These calculated values have been blurred a little, so none is exact

compound & symmetry & system & method & remark & result \\
\hline
HfZrO4 & Pc & complex of F in place of one O atom and Y at a Hf site, an ordered alloy & approximate HSE06 & the host may rearrange around Y_Hf(+1) & binding energy evaluated at the host's own trapped hole's level 0.36 eV \\
wurtzite GaN & - & nearest-neighbor pair of a Mn_Ga substitution and an Al_Ga substitution & approximate HSE06 & - & reaction energy gain for Al_Ga(0) + Mn_Ga(+2) → Al_Ga–Mn_Ga(+2) 0.38 eV \\
4H-SiC & - & substitutional Mg on the Si sublattice paired with N in place of one C atom & approximate HSE06 & - & defect-pair binding energy for Mg_Si(-2) + N_C(+1) → Mg_Si–N_C(-1) 2.23 eV \\
monoclinic HfO2 & - & Y_Hf-H_i complex & approximate HSE06 & - & neutral binding energy 5.43 eV \\
monoclinic ZrO2 & - & scandium at a zirconium site paired with a Sc_Zr substitution & approximate HSE06 & - & complex binding energy, Sc_Zr(0) + Sc_Zr(0) → Sc_Zr–Sc_Zr(0) 1.05 eV \\
α-quartz SiO2 & P3221 & nearest-neighbor pair of a magnesium atom occupying a silicon site and carbon in place of one silicon atom & approximate HSE06 & C_Si–Mg_Si can rearrange into a lower defect; the host may rearrange around Mg_Si(0) & stabilization energy of the pair in C_Si(0) + Mg_Si(0) → C_Si–Mg_Si(0) 1.32 eV \\
diamond cubic Si & - & C at a site normally held by Si as a nearest neighbour of C on the Si sublattice & approximate HSE06 & - & binding energy, neutral complex from neutral partners -1.86 eV \\